rhombohedral Cr3RhTe8 (R-3m, no. 166) was studied in ML-r²SCAN+rVV10, where its optical absorption per unit volume of a small spherical particle in water between 400 and 700 nm equals 14.5 μm²/μm³.
Within ML-DFT-r2SCAN, YHfRe2 (Fm-3m) is found to have an optical absorption per unit volume of a small spherical particle in water between 400 and 700 nm of 17.0 μm²/μm³.